Estimates, from a fitted model

For each compound: ML-estimated static dielectric constant; ML-estimated polycrystalline bulk modulus [GPa]
YbGeNbO6 (Pbcn) | 19.5 172
magnesium titanium tantalum oxide MgTiTa2O8 | 27.5 175
BeAlHGeO5 | 7.1 137
Ge0.92Sn0.08Se | 27.7 33.8
lanthanum magnesium oxide La6Mg4O13 | 28.5 130
tetragonal lead tin titanium oxide PbSn0.7Ti0.3O3 (P4mm) | 405 105
Li2.94Rb0.06TaB0.076O4.115 | 14.0 90
PF4.38Cl0.62 | 3.45 7.5